{"formula": "a-Al2O3 with a largely disordered NiTa overlayer", "xc": "ML-r²SCAN", "remark": "a learned potential made the glass; this method failed a lab check", "gate electrode EWF [eV]": 4.00}
{"formula": "CaLa2Ta2N6(001) surface", "sg": "#139", "xc": "ML-r²SCAN", "VBM depth below vacuum [eV]": 2.78}
{"formula": "interface of Si1−xGex (x = 0.875) with ZnS1−xSex (x = 0.875) on a (001) Zn0.25Mg0.75S substrate", "xc": "ML-HSE06 + SOC", "remark": "this method failed a lab check", "conduction band step from the first layer to the second layer [eV]": 0.04}
{"formula": "tetragonal Sr2TiO4 (001) on a cubic Rb2PtCl6 (110) substrate", "xc": "ML-r²SCAN+rVV10 with HSE06 band edges", "valence band step from the substrate to the film [eV]": 1.93}
{"formula": "Sc4Ga3Ge2", "sg": "C2/m", "xc": "ML-r²SCAN", "plasma frequency ωp [eV]": 2.95}
{"formula": "LiMg2Zn", "sg": "#225", "xc": "ML-r²SCAN", "room-temperature resistivity [uOhm cm]": 6.2}
{"formula": "lanthanum(III) selenide", "sg": "#70", "case": "H interstitial (H_{i})", "xc": "ML-r²SCAN+rVV10 with HSE06 band edges", "remark": "further charges may be stable", "transition level ε(0/+) measured from the VBM [eV]": 1.65}
{"formula": "TiN (001) bonded to LaGaO3 (100)", "xc": "ML-r²SCAN+rVV10", "remark": "this method failed a lab check", "work of separation W_sep [J/m^2]": 1.55}
{"formula": "trigonal PtSe2 (0001) on top of cubic ZnAl2O4 (111)", "xc": "ML-r²SCAN+rVV10", "remark": "this method failed a lab check", "work of separation W_sep [J/m^2]": 0.91}
{"formula": "tetragonal ZrO2 (001) on top of tetragonal AgGaTe2 (110)", "xc": "ML-r²SCAN+rVV10", "remark": "this method failed a lab check", "work of separation W_sep [J/m^2]": 0.49}
{"formula": "stack of two AlGeSe3 monolayers", "xc": "ML-r²SCAN+rVV10", "remark": "this method failed a lab check", "ideal work of separation [J/m^2]": 0.249}
{"formula": "Hf-Mg-La-O glass (cation ratio Hf:Mg:La = 68:21:11)", "xc": "ML-r²SCAN+rVV10", "remark": "a learned potential made the glass", "Young's modulus (Y) [GPa]": 134}
{"formula": "MnIr3", "sg": "#65", "xc": "ML-r²SCAN", "E_f [eV/atom]": -0.21}
{"formula": "Ta4Au2C3(10-10) surface", "sg": "#164", "xc": "ML-r²SCAN", "E_vac − EF [eV]": 4.17}
{"formula": "V4GaC2S", "sg": "P-6m2", "xc": "ML-r²SCAN", "plasma frequency ωp [eV]": 3.56}
{"formula": "SrAl4O7", "sg": "C2/c", "case": "(001) surface, from the bulk band edges", "xc": "ML-r²SCAN", "VBM depth below vacuum [eV]": 6.53}
{"formula": "W2ReB2C2", "sg": "#186", "xc": "ML-PBEsol", "E_f [eV/atom]": -0.23}
{"formula": "interface of InAs with In0.4375Al0.5625As0.5Sb0.5 on a (110) InAs substrate", "xc": "ML-HSE06 + SOC", "remark": "this method failed a lab check", "valence band step from the second layer to the first layer [eV]": -0.13}
{"formula": "orthorhombic LaBO3 (101) on top of orthorhombic SrSi6N8 (100)", "xc": "ML-r²SCAN+rVV10", "remark": "this method failed a lab check", "work of separation W_sep [J/m^2]": 1.83}
{"formula": "amorphous Si65Zn22As13 oxide", "xc": "ML-r²SCAN+rVV10", "remark": "a learned potential made the glass", "density ρ [g/cm^3]": 2.91}
{"formula": "MgBe7Te8", "sg": "#5", "xc": "ML-r²SCAN+rVV10", "hole mass [m0]": 0.52}
{"formula": "MgSnTeO6", "sg": "#102", "case": "Te on the O site (TeO)", "xc": "ML-HSE06", "remark": "further charges may be stable", "transition level ε(0/+) measured from the VBM [eV]": 2.23}
{"formula": "omega-IrCu2Al7(111) surface", "xc": "ML-r²SCAN", "E_vac − EF [eV]": 4.22}
{"formula": "Na4Sc3AlS8", "sg": "R-3m", "xc": "ML-r²SCAN+rVV10", "E_f [eV/atom]": -1.85}
{"formula": "antimony-tellurium-sulfur glass (25 at.% Sb, 16 at.% Te and 59 at.% S)", "xc": "ML-r²SCAN", "remark": "a learned potential made the glass", "static relative permittivity": 20.5}
{"formula": "amorphous Co69W17Si14", "xc": "ML-r²SCAN", "remark": "a learned potential made the glass", "density ρ [g/cm^3]": 10.79}
{"formula": "single-layer BiOI supported on As (0001)", "xc": "ML-r²SCAN+rVV10", "unrelaxed work of separation W_sep [J/m^2]": 0.23}
{"formula": "MgSiSb2(100) surface", "sg": "#33", "xc": "ML-r²SCAN", "surface energy [J/m^2]": 0.50}
{"formula": "YSe/ZnO (10-10) Schottky junction", "xc": "ML-r²SCAN with HSE06 band edges", "remark": "this method failed a lab check", "ΦBn [eV]": -0.07}
{"formula": "amorphous Y43Si41Zr16 oxynitride with 47% N", "xc": "ML-r²SCAN with HSE06's shift", "remark": "a learned potential made the glass; this method failed a lab check", "predicted optical gap E_opt from Tauc extrapolation [eV]": 3.73}
{"formula": "zirconium-iron-titanium-phosphorus glass (57 at.% Zr, 17 at.% Fe, 8 at.% Ti and 18 at.% P)", "xc": "ML-r²SCAN", "remark": "a learned potential made the glass", "density ρ [g/cm^3]": 6.31}
{"formula": "cubic BaO (100) on a tetragonal CdZnTe2 (100) [zincblende (110)] substrate", "xc": "ML-r²SCAN+rVV10 with HSE06 band edges", "valence band step from the substrate to the film [eV]": -0.75}